Estimates for ideal, clean interfaces

Fm-3m La(110) on Fd-3m YRh2(110) / surrogate r²SCAN+rVV10 / work of separation per unit area: 3.3 J/m²
P42/mnm RuO2(110) on Im-3m Mo(100) / surrogate r²SCAN+rVV10 / work of separation per unit area: 5.1 J/m²
I4/mmm WSi₂(110) covered by Im-3m K(111) / surrogate r²SCAN+rVV10 / work of separation per unit area: 1.2 J/m²
R3m ZrCl₂(0001) covered by Im-3m Na(110) / surrogate r²SCAN+rVV10 (remark: this method failed a lab check: work of separation) / work of separation per unit area: 0.2 J/m²